Approximate values from a learned model for possibly hypothetical materials (not first-principles results):

- La(111) coating on Ta-terminated Ta$_{2}$N(10$\bar{1}$1): ML-r²SCAN+rVV10 (remark: this method failed a lab check) work of interfacial separation per unit area 3.2 J m-2
- AgAlO$_{2}$(10$\bar{1}$0) contacted by Cd(10$\bar{1}$1): ML-r²SCAN+rVV10 with HSE06 band edges (remark: this method failed a lab check) n-SBH 0.6 eV
- Ca$_{4}$BeS$_{5}$ (I4/m), (001) slab: ML-r2SCAN surface formation energy 0.4 J m-2
- CrSb2Se4Br (C2/m): ML-r²SCAN+rVV10 compression modulus 33 GPa
- In$_{3}$TaN$_{4}$ (P3m1): ML-r2SCAN E$_{form}$ -0.3 eV atom⁻¹
- film of crystalline TiMoC$_{2}$ on ZrO$_{2}$: ML-r2SCAN (remark: a learned potential made the glass) work of separation with slabs frozen at the interface geometry 1.5 J m-2
- YVO$_{4}$(100) on a HfGeO$_{4}$(112) substrate: ML-r²SCAN+rVV10 with HSE06 band edges valence band offset of YVO$_{4}$ with respect to HfGeO$_{4}$ -0.4 eV
- Ta2C on Ga2AsP(110): ML-r²SCAN with HSE06 band edges (remark: this method failed a lab check) n-SBH 0.8 eV
- amorphous La78Bi22 oxide: ML-r²SCAN with HSE06's shift (remark: a learned potential made the glass; this method failed a lab check) predicted E$_{Tauc}$ 3.5 eV
- amorphous Al$_{0.79}$Si$_{0.13}$Ti$_{0.08}$O$_{1.605}$: ML-r2SCAN (remark: a learned potential made the glass) ΔE$_{f}$ -3.1 eV atom⁻¹
- amorphous Al17Sn6Te69Se8: ML-r²SCAN+rVV10 (remark: a learned potential made the glass) energy of formation -0.2 eV atom⁻¹
- WO$_{2}$(TeO$_{3}$) (Cc): ML-r2SCAN shear modulus μ 34 GPa
- amorphous S49Y45Sr6 oxynitride with 15% N: ML-r2SCAN (remark: a learned potential made the glass) predicted electronic gap counting tail states 3.6 eV
- Na$_{3}$Au$_{5}$Te$_{4}$ (R$\bar{3}$m): ML-HSE06 predicted E$_{g}$ 1.1 eV
- interface of β-AlGa$_{0.75}$In$_{0.25}$O$_{3}$ with β-AlGaO$_{3}$ (substrate: β-Al$_{0.25}$Ga$_{1.75}$O$_{3}$(010)): an ML model of a dielectric-dependent hybrid+SOC (remark: this method failed a lab check) conduction band offset of β-AlGaO$_{3}$ with respect to β-AlIn$_{0.25}$Ga$_{0.75}$O$_{3}$ 0.5 eV
- LaHfTaO$_{6}$ (P$\bar{3}$1c): ML-r2SCAN effective mass of holes 2.4 m₀